Properties predicted by machine learning for materials that may not exist (not simulated directly)

hexagonal WS2 (0001) on trigonal CaI2 (0001) by ML-r²SCAN+rVV10 (remark: this method failed a lab check) → work of separation 0.21 J/m²
ZnAl4As4Te (Cmc21, #36) by ML-r²SCAN and r²SCAN+rVV10 → static dielectric constant 10.5
SrAl2Cl8 (P2/c) by ML-r²SCAN+rVV10 (remark: without LO-TO splitting) → highest zone-center phonon frequency 544 cm⁻¹
Cs2Rb3Pu2O2F10 (P1, #1) by ML-r²SCAN+U → hole mass 36 m_e
hexagonal CaP (10-10)/cubic LaAlO3 (100) stack by ML-r²SCAN+rVV10 with HSE06 band edges → valence offset (film less substrate) 3.81 eV
amorphous Ga0.45Sn0.41Si0.14O1.775 by ML-r²SCAN+rVV10 (remark: a learned potential made the glass) → Young's modulus 115 GPa
amorphous SiO2/HfO2 gate stack with 10.9×10¹⁴ cations/cm² in its 50% In–50% Lu oxide dipole layer by ML-DFT (r2SCAN) (remark: a learned potential made the glass; this method failed a lab check; the HfO2 is largely crystalline) → threshold shift -0.171 V
amorphous Te0.51Ba0.28Ga0.11Al0.1O1.615 by ML-r²SCAN+rVV10 (remark: a learned potential made the glass) → density 5.16 g/cm³
Co3RuSi4 (R3, #146) by ML-DFT (r2SCAN) → predicted band gap 0.00 eV
Ag2MgGeSe4 (I-4, #82), V_Ag defect by ML-r²SCAN with HSE06 band edges (remark: further charges may be stable) → transition level above valence band (0/-1) 0.09 eV
orthorhombic Pd2B (101) on tetragonal TaO2 (100) by ML-r²SCAN+rVV10 (remark: this method failed a lab check) → work of separation 1.44 J/m²
amorphous Si–B (91 at.% Si and 9 at.% B, ρ = 2.326 g/cm³) by ML-r²SCAN+rVV10 (remark: a learned potential made the glass) → formation energy 0.30 eV/atom
Rh2Si/SiGe (100) interface by ML-r²SCAN with HSE06 band edges (remark: this method failed a lab check) → electron barrier 0.75 eV
trigonal La2O3 (0001)/orthorhombic Sr3GeO (010) stack by ML-r²SCAN+rVV10 with HSE06 band edges → valence offset (film less substrate) -4.23 eV
Sr2HfSnO6 (Fm-3m), neutral O vacancy, O-rich by ML-r²SCAN+rVV10 → formation energy 5.22 eV
amorphous Fe59B26C9Mo6 by ML-DFT (r2SCAN) (remark: a learned potential made the glass) → density 7.25 g/cm³
Ga12CuPt3 (P4/mmm, #123) by ML-DFT (r2SCAN) → predicted band gap 0.00 eV
Hf3ZrFe4 (P4/mmm, #123) by ML-DFT (r2SCAN) → formation energy -0.09 eV per atom
Rb3PSe4 (I-43m, #217) by ML-DFT (r2SCAN) → hole mass 1.94 m_e
cubic ScAl3 (110) on cubic HfN (100) by ML-r²SCAN+rVV10 (remark: this method failed a lab check) → work of separation 2.05 J/m²
amorphous zirconium lithium silicon oxynitride (Li/(Zr+Li+Si) = 0.28, Si/(Zr+Li+Si) = 0.22, N/(N+O) = 0.31) by ML-r²SCAN with HSE06's shift (remark: a learned potential made the glass; this method failed a lab check) → predicted Tauc gap 3.78 eV
amorphous Ti0.27Ge0.42Se0.31 by ML-DFT (r2SCAN) (remark: a learned potential made the glass) → static dielectric constant 22.3
Im-3m Mo(100) on Fm-3m NaBr(100) by ML-r²SCAN+rVV10 (remark: this method failed a lab check) → work of separation 0.62 J/m²
α-potassium carbonate, (10-11) slab by ML-DFT (r2SCAN) → surface energy 0.33 J/m²